Estimates, from a fitted model

# ML-estimated energy gap [eV]; ML-estimated Debye θ [kelvin]; ML-estimated heat conductivity [W/(m K)]
ZnBiAsO: 0.66 189 4.0
Ba0.92Ca0.08NbO2N: 1.96 418 2.7
SrSiAg2O4 (No. 33): 2.62 287 1.1
Cs4P2PdS8: 2.12 150 0.77
LiVCo0.2Ni0.8O4: 2.12 534 3.0
Si0.96Sn0.04: 0.99 570 36
Mg0.75Be0.25Te: 3.36 221 4.4
K2SNF5: 4.94 220 0.8
ZnTe0.94Se0.06: 2.20 227 7.2
Ga2Sn2Cl7: 3.81 154 0.9
As3Se3.4S0.6: 1.88 176 1.0
Ta3Br8: 0.72 149 1.4
K6In2Ag9Bi9S24: 1.29 201 0.44
Zn1.05Cu1.85Sn1.02Hg0.01S4.07: 1.44 303 3.5
Li2TbI5: 3.55 143 0.48
Gd3Cr4Cd2Rh3O17: 1.76 420 2.8
Rb3.37Tl0.63FP3Se7: 2.12 148 0.49
K0.06Na1.94O: 3.40 484 5.4
Tl5Na6(AlO2)11: 4.11 382 2.5
KMoI7 (No. 7): 1.02 97.8 0.63
Cs2Zn3Ga2S7: 3.75 239 1.4
Zn2PbO4: 2.12 340 4.3
LiKO: 4.05 400 3.0
Zr0.97Al0.03O2: 5.48 583 6.3
SrSm2O4: 5.04 385 2.0
Mo0.99Pt0.01S2: 1.83 307 78
BaZnTeO: 2.64 212 1.8
Ca2V2B4O13: 3.05 560 4.9
Ag3BiS3: 1.57 134 0.28
Cs4Zn2FeSn6S17: 2.12 198 0.80
Na2SnSe3: 2.27 177 1.0
MgZn0.6Ni1.4O3: 3.77 623 7.6